A fitted model's guesses for materials that may not exist:

an ML model of a dielectric-dependent hybrid with spin–orbit coupling gives Ba0.5Pb0.5SnO3/Ba0.5Sr0.5Zr0.5Sn0.5O3 on BiInO3(001) (remark: this method failed a lab check) a valence band offset (Ba₀.₅Pb₀.₅SnO₃ relative to Ba₀.₅Sr₀.₅Zr₀.₅Sn₀.₅O₃) of 0.49 eV.

an ML model of a dielectric-dependent hybrid with spin–orbit coupling gives β-Al0.75Ga1.25O3/β-Al1.5Ga0.5O3 on β-Al0.5In0.25Ga1.25O3(001) (remark: this method failed a lab check) a valence band offset (β-Al₀.₇₅Ga₁.₂₅O₃ relative to β-Al₁.₅Ga₀.₅O₃) of 0.24 eV.

an ML model of a dielectric-dependent hybrid with spin–orbit coupling predicts that a La₀.₅Y₀.₅ScO₃/BaHf₀.₂₅Ge₀.₇₅O₃ heterostructure, strained to NaNbO₃ (001) (remark: this method failed a lab check) has a valence band offset (La₀.₅Y₀.₅ScO₃ relative to BaHf₀.₂₅Ge₀.₇₅O₃) of 0.25 eV.

an ML model of a dielectric-dependent hybrid with spin–orbit coupling gives a PbSnO₃/AgTa₀.₇₅Nb₀.₂₅O₃ heterostructure, strained to BaSnO₃ (001) (remark: this method failed a lab check) a valence band offset (PbSnO₃ relative to AgTa₀.₇₅Nb₀.₂₅O₃) of -0.08 eV.

an ML model of a dielectric-dependent hybrid with spin–orbit coupling gives a β-Al₀.₅In₀.₂₅Ga₁.₂₅O₃/β-(In₀.₂₅Ga₀.₇₅)₂O₃ heterostructure, strained to β-Al₀.₇₅In₀.₅Ga₀.₇₅O₃ (001) (remark: this method failed a lab check) a valence band offset (β-Al₀.₅In₀.₂₅Ga₁.₂₅O₃ relative to β-In₀.₅Ga₁.₅O₃) of 0.02 eV.

an ML model of a dielectric-dependent hybrid with spin–orbit coupling gives a CaHf₀.₇₅Sn₀.₂₅O₃/La₀.₅Y₀.₅ScO₃ heterostructure, strained to Ca₀.₅Pb₀.₅Zr₀.₅Hf₀.₅O₃ (001) (remark: this method failed a lab check) a valence band offset (CaHf₀.₇₅Sn₀.₂₅O₃ relative to La₀.₅Y₀.₅ScO₃) of -0.61 eV.

an ML model of a dielectric-dependent hybrid with spin–orbit coupling gives a CaSnO₃/CaHf₀.₂₅Ti₀.₇₅O₃ heterostructure, strained to PbSnO₃ (001) (remark: this method failed a lab check) a valence band offset (CaSnO₃ relative to CaHf₀.₂₅Ti₀.₇₅O₃) of -0.69 eV.

an ML model of a dielectric-dependent hybrid with spin–orbit coupling gives a β-(Al₀.₃₇₅Ga₀.₆₂₅)₂O₃/β-(In₀.₁₂₅Ga₀.₈₇₅)₂O₃ heterostructure, strained to β-Al₁.₅In₀.₂₅Ga₀.₂₅O₃ (001) (remark: this method failed a lab check) a valence band offset (β-Al₀.₇₅Ga₁.₂₅O₃ relative to β-In₀.₂₅Ga₁.₇₅O₃) of -0.12 eV.

an ML model of a dielectric-dependent hybrid with spin–orbit coupling predicts that a Sr₀.₅Pb₀.₅Zr₀.₅Sn₀.₅O₃/CaZrO₃ heterostructure, strained to Sr₀.₅Pb₀.₅TiO₃ (001) (remark: this method failed a lab check) has a valence band offset (Sr₀.₅Pb₀.₅Zr₀.₅Sn₀.₅O₃ relative to CaZrO₃) of 1.07 eV.

an ML model of a dielectric-dependent hybrid with spin–orbit coupling predicts that a β-Al₀.₇₅In₀.₂₅GaO₃/β-AlGaO₃ heterostructure, strained to β-AlGaO₃ (001) (remark: this method failed a lab check) has a valence band offset (β-Al₀.₇₅In₀.₂₅GaO₃ relative to β-AlGaO₃) of 0.15 eV.

an ML model of a dielectric-dependent hybrid with spin–orbit coupling gives a LaAl₀.₅Sc₀.₅O₃/CaZrO₃ heterostructure, strained to SrTiO₃ (001) (remark: this method failed a lab check) a valence band offset (LaAl₀.₅Sc₀.₅O₃ relative to CaZrO₃) of 0.39 eV.

an ML model of a dielectric-dependent hybrid with spin–orbit coupling gives KTa0.75Nb0.25O3/SrHfO3 on PrScO3(001) (remark: this method failed a lab check) a valence band offset (KTa₀.₇₅Nb₀.₂₅O₃ relative to SrHfO₃) of 0.41 eV.